Machine-learning estimates, not calculations

compound & functional & remark & interfacial work of separation [J m-2] \\
\hline
Ti$_3$InN(111) on top of TaN(10$\bar{1}$0) [P$\bar{6}$2m] & ML-predicted r²SCAN+rVV10 & - & 5.52 \\
Pd(001)/wurtzite-structured GaN(10$\bar{1}$0) stack & ML-predicted r²SCAN+rVV10 & this method failed its lab check & 2.6 \\
I41/amd TbVO4(100) on I41/amd GdVO4(100) & ML-predicted r²SCAN+rVV10 & - & 1.6 \\
Pt(110) on top of Na$_2$Se(110) & ML-predicted r²SCAN+rVV10 & this method failed a lab check: work of separation & 1.56 \\
Mn$_2$Au(110) on top of TeO$_3$(0001) & ML-predicted r²SCAN+rVV10 & this method failed a lab check: work of separation & 4.68 \\
Nb$_5$B$_6$(010) on top of BaAgP(10$\bar{1}$0) & ML-predicted r²SCAN+rVV10 & this method failed a lab check: work of separation & 1.67 \\
hexagonal NbN(10$\bar{1}$1) on top of LaRh(010) & ML-predicted r²SCAN+rVV10 & - & 2.33 \\
Cmcm SrSn(001) on Pmn21 Cu2CdGeS4(010) & ML-predicted r²SCAN+rVV10 & this method failed a lab check: work of separation & 0.85 \\
Ti(0001) on top of Pd$_7$Se$_4$(010) & ML-predicted r²SCAN+rVV10 & - & 4.17 \\
MgCl$_2$(0001) on top of PdF$_4$(100) & ML-predicted r²SCAN+rVV10 & - & 0.26 \\
Pnma TlAgTe(100) on P-3m1 CaMg2Sb2(0001) & ML-predicted r²SCAN+rVV10 & - & 0.67 \\
LaTe(100) on top of FePt(101) & ML-predicted r²SCAN+rVV10 & - & 2 \\
ZrTe$_3$(001) on top of FeP$_2$(101) & ML-predicted r²SCAN+rVV10 & this method failed a lab check: work of separation & 0.86 \\
Fm-3m Rb2Se(111) on P42/mnm MnF2(101) & ML-predicted r²SCAN+rVV10 & - & 0.67 \\
Pm-3m ScPt3(111) on Pm-3m YbPd(111) & ML-predicted r²SCAN+rVV10 & - & 3 \\
V$_6$Si$_5$(011) on top of Ti$_2$GaN(10$\bar{1}$0) & ML-predicted r²SCAN+rVV10 & - & 2.19 \\
FeNi$_3$(110) on top of MoP$_2$(111) & ML-predicted r²SCAN+rVV10 & - & 3.85 \\
C2/c GdNbO4(010) on I41/a SrMoO4(112) & ML-predicted r²SCAN+rVV10 & - & 1.05 \\
SmRh(111) on top of TaB$_2$(10$\bar{1}$1) & ML-predicted r²SCAN+rVV10 & - & 3.17 \\
Mo(111) on top of CaMg$_2$N$_2$(0001) & ML-predicted r²SCAN+rVV10 & this method failed a lab check: work of separation & 2.04 \\
CuAu(101) on CdF2(110) (fluorite structure) & ML-predicted r²SCAN+rVV10 & this method failed a lab check: a work of adhesion's change between two substrates & 0.91 \\
CoSn(10$\bar{1}$0) on top of ZnGa$_2$S$_4$(100) & ML-predicted r²SCAN+rVV10 & this method failed a lab check: work of separation & 1.11 \\
I4/mcm V5Si3(100) on F-43m InSb(110) & ML-predicted r²SCAN+rVV10 & this method failed a lab check: work of separation & 2.51 \\
Ga$_4$GeO$_8$(001) on top of PbZrO$_3$(001) & ML-predicted r²SCAN+rVV10 & - & 1.77 \\
Pt$_3$Si(11$\bar{1}$) on top of Co$_2$B(110) & ML-predicted r²SCAN+rVV10 & - & 4.16 \\
cubic C(111) on top of Na$_3$As(10$\bar{1}$0) & ML-predicted r²SCAN+rVV10 & - & 0.9 \\
R-3m RbSmS2(10-11) on Fm-3m Na2Se(110) & ML-predicted r²SCAN+rVV10 & - & 0.47 \\
Mg$_2$Si(110) on top of KBr(110) & ML-predicted r²SCAN+rVV10 & - & 0.57 \\
Lu(10$\bar{1}$0) on top of Sr$_2$NI(0001) & ML-predicted r²SCAN+rVV10 & this method failed a lab check: work of separation & 0.6 \\
Ni$_2$In$_3$(01$\bar{1}$1) on top of ThTe(110) & ML-predicted r²SCAN+rVV10 & - & 1.74 \\
Pm-3m FeNi3(100) on P21/c Pb2O3(10-2) & ML-predicted r²SCAN+rVV10 & this method failed a lab check: work of separation & 2.33 \\
PtSn(10$\bar{1}$0) on top of Ag(100) & ML-predicted r²SCAN+rVV10 & - & 1.64 \\